Surrogate-model predictions

the rock-salt TbAs(100)/tetragonal Cs2HgO2(110) interface was studied in ML-predicted r2SCAN+rVV10 (remark: this method failed a lab check: work of separation), where its interfacial work of separation equals 0.7 J/m2.

the Tl(0001)–RuO2(100) (rutile structure) interface was studied in ML-predicted r2SCAN+rVV10 (remark: this method has passed no lab check, and failed one on pairs that react), where its interfacial work of separation equals 1.2 J/m2.

the cubic ZrB12(100)/hexagonal MnAs(10-10) interface was studied in ML-predicted r2SCAN+rVV10, where its interfacial work of separation equals 1.9 J/m2.

Within ML-predicted r2SCAN+rVV10, the cubic PtSn2(111)/cubic HfN(100) interface is found to have an interfacial work of separation of 1.5 J/m2.

Within ML-predicted r2SCAN+rVV10, P63/mmc Zr3Al3C5(0001) on Fddd TiGe2(111) is found to have an interfacial work of separation of 2 J/m2.

Within ML-predicted r2SCAN+rVV10, the hexagonal PdTe(10-10)/L12 ThRh3(100) interface is found to have an interfacial work of separation of 3.2 J/m2.

the cubic YH2(110)/cubic SnF3(100) interface was studied in ML-predicted r2SCAN+rVV10 (remark: this method failed a lab check: work of separation), where its interfacial work of separation equals 2.6 J/m2.

the Ce(001)–PbO(001) (litharge structure) interface was studied in ML-predicted r2SCAN+rVV10 (remark: this method failed a lab check: a work of adhesion's change between two substrates), where its interfacial work of separation equals 0.7 J/m2.

Within ML-predicted r2SCAN+rVV10, the hexagonal TaB2(10-11)/rutile RuO2(110) interface is found to have an interfacial work of separation of 2.5 J/m2.

Within ML-predicted r2SCAN+rVV10, the bcc Nb(100)/cubic SrN2O6(100) interface (remark: this method failed a lab check: work of separation) is found to have an interfacial work of separation of 4.7 J/m2.

Within ML-predicted r2SCAN+rVV10, Pb(111) on Ta-ended TaN(10−12) (tungsten carbide structure) (remark: this method has passed no lab check, and failed one on pairs that react) is found to have an interfacial work of separation of 2.5 J/m2.

Within ML-predicted r2SCAN+rVV10, Pm-3n Nb3Ge(100) on Pm-3m ZrRh3(100) is found to have an interfacial work of separation of 5.4 J/m2.

I4/mmm Rb2CaH4(001) on Ia-3 In2O3(100) was studied in ML-predicted r2SCAN+rVV10, where its interfacial work of separation equals 1.4 J/m2.

the monoclinic Hf2Te(100)/hexagonal perovskite Ba5Ta4O15(0001) interface was studied in ML-predicted r2SCAN+rVV10 (remark: this method failed a lab check: work of separation), where its interfacial work of separation equals 0.8 J/m2.

Within ML-predicted r2SCAN+rVV10, the tetragonal V8N(100)/trigonal Te(10-10) interface (remark: this method failed a lab check: work of separation) is found to have an interfacial work of separation of 3.2 J/m2.

Within ML-predicted r2SCAN+rVV10, the tetragonal Ba2OTe(001)/orthorhombic antiperovskite Sr3SiO(010) interface is found to have an interfacial work of separation of 0.7 J/m2.

the body-centered tetragonal In(101)/cubic SrMg(111) interface was studied in ML-predicted r2SCAN+rVV10, where its interfacial work of separation equals 1.6 J/m2.

the Td-WTe2(001)/cubic LaSe(100) interface was studied in ML-predicted r2SCAN+rVV10, where its interfacial work of separation equals 1 J/m2.

Within ML-predicted r2SCAN+rVV10, the orthorhombic La3TaO7(110)/tetragonal CuGaSe2(101) interface is found to have an interfacial work of separation of 1.1 J/m2.

the Ga(010)–B-ended HfB2(0001) (aluminium diboride structure) interface was studied in ML-predicted r2SCAN+rVV10 (remark: this method has passed no lab check, and failed one on pairs that react), where its interfacial work of separation equals 3 J/m2.

Within ML-predicted r2SCAN+rVV10, the CsCl-type PrHg(111)/α-Al(100) interface is found to have an interfacial work of separation of 1.9 J/m2.

Within ML-predicted r2SCAN+rVV10, Cmcm ScSi(010) on P-3m1 CaO2H2(0001) (remark: this method failed a lab check: work of separation) is found to have an interfacial work of separation of 0.8 J/m2.

Within ML-predicted r2SCAN+rVV10, the rhombohedral SbI3(10-11)/CsCl-type TlCl(110) interface is found to have an interfacial work of separation of 0.3 J/m2.

Within ML-predicted r2SCAN+rVV10, R-3m KTbS2(10-14) on I4/mmm La2O2Te(103) is found to have an interfacial work of separation of 1.1 J/m2.